Ca2Y2In6NiPt (P63/mmc); ML-DFT-r2SCAN; modulus of rigidity (G) 41.6 GPa
tetragonal Cu2GeSe4Zn (I-42m), substitutional N on the Se site; ML-r2SCAN with HSE06 band edges (remark: further charges may be stable); acceptor ionization energy (0/-) 0.06 eV
amorphous Ge82Hf11Si7 oxide; ML-r2SCAN+rVV10 (remark: a learned potential made the glass); mass per unit volume 4.08 g/cc
amorphous SiO2/HfO2 with an oxide layer of 50% Ba and 50% U; ML-DFT-r2SCAN (remark: a learned potential made the glass; this method failed a lab check; the HfO2 is largely crystalline); V_t shift -0.599 V
triclinic LiN8Sr3Zr4 (P1); ML-DFT-r2SCAN; incompressibility 130 GPa
hexagonal GaOs3P2Zr3 (P-62m), (10-10) facet; ML-DFT-PBEsol; work function 3.99 eV
Cs2BeH4 (Pnma); ML-DFT-r2SCAN; effective hole mass 3.3 m_0
CsRbNa2TiO4 (Ima2); ML-r2SCAN+rVV10; enthalpy of formation -2.27 eV per atom
Pt(111) deposited on Si-terminated Ti3SiC2(0001); ML-r2SCAN+rVV10 (remark: this method failed a lab check); reversible work per unit area to separate the interface into two free surfaces 4.63 J m⁻²
RbBe4TlF12 (P21/m); ML-DFT-r2SCAN; predicted band gap E_g 4.19 eV
melt-quenched amorphous Si0.78Zr0.18B0.04O1.297N0.456; ML-r2SCAN+rVV10 (remark: a learned potential made the glass); mass per unit volume 2.98 g/cc
monoclinic AlMoO4 (P2/c), at T = 300 K; ML-DFT-r2SCAN; lattice thermal conductivity κ_l in the absence of isotopic disorder 13.9 W m-1 K-1
TiN(001) deposited on ZrSiO4(101); ML-r2SCAN+rVV10 with HSE06 band edges; n-type barrier height 2.11 eV
rhombohedral RhS8Sn4 (R-3m), (02-21) facet; ML-RPBE; energy of chlorine adsorption with the revised Perdew–Burke–Ernzerhof (RPBE) functional -0.15 eV
monoclinic IrSeSn (P21), substitutional O on the Se site, growth conditions giving the lowest defect formation energy; ML-r2SCAN with HSE06 band edges (remark: further charges may be stable); midgap formation energy 1.86 eV
Ru3Re deposited on a-HfSiO4; ML-DFT-r2SCAN (remark: a learned potential made the glass; this method failed a lab check); effective work function (EWF) 4.54 eV
orthorhombic As2MgMo (Pmn21); ML-DFT-r2SCAN; modulus of rigidity (G) 60 GPa
tetragonal EuGaIr2 (P4/mmm), (110) facet; ML-DFT-r2SCAN; work function 3.56 eV
K0.5Ag0.5NbO3/SrHfO3 on BaGeO3(001); an ML model of a dielectric-dependent hybrid+SOC (remark: this method failed a lab check); valence band offset E_v(K0.5Ag0.5NbO3) − E_v(SrHfO3) 0.79 eV
single-layer MoS2 contacted by In(001); ML-r2SCAN+rVV10; unrelaxed separation energy per unit area 0.43 J m⁻²
tetragonal Mg3P20Sr2Te5 (P4mm), neutral Mg vacancy, Mg-rich regime; ML-DFT-r2SCAN; formation energy 3.54 eV
orthorhombic LiBr·H2O (Cmcm), (110) facet; an ML model of the study of adsorption in HSE06+D4 (starting from r2SCAN's structures); adsorption energy of hydrogen from HSE06 with the D4 dispersion correction 1.65 eV
L12 Ni3Si(100) contact to rhombohedral BaGeF6(01-12); ML-r2SCAN+rVV10 with HSE06 band edges (remark: this method failed a lab check); n-type barrier height 2.13 eV
P63/mmc Zr2InN(0001) on I41/amd ZrSiO4(100); ML-r2SCAN+rVV10 with HSE06 band edges (remark: this method failed a lab check); n-type barrier height 1.34 eV
Cu(001) deposited on NaF(001); ML-r2SCAN+rVV10 (remark: this method failed a lab check); reversible work per unit area to separate the interface into two free surfaces 0.38 J m⁻²
tetragonal Ag3CoZn4 (P4/mmm); ML-DFT-r2SCAN; predicted band gap E_g 0.00 eV
CdZnO2 (Pna21), F on O's site, in the growth that favours it most; ML-r2SCAN with HSE06 band edges (remark: further charges may be stable); midgap formation energy -0.90 eV
ScAu2Al2 (I4/mmm); ML-DFT-r2SCAN; unscreened plasma frequency 5.85 eV
hexagonal Ir (P63/mmc), Sn as a dilute alloying solute; ML-DFT-r2SCAN; solution enthalpy referenced to the pure solute element 0.66 eV
monoclinic Ag4Y2Zr3 (P21/c), (100) facet; ML-DFT-r2SCAN; surface energy 1.31 J m⁻²
monoclinic Ba2In2Sn7 (C2/m); ML-DFT-r2SCAN; unscreened plasma frequency 3.39 eV
Hg0.6875Zn0.3125S0.0625Te0.9375/CdTe, strained to CdTe (001); ML-HSE06+SOC (remark: this method failed a lab check); valence band offset E_v(Hg0.6875Zn0.3125S0.0625Te0.9375) − E_v(CdTe) 0.38 eV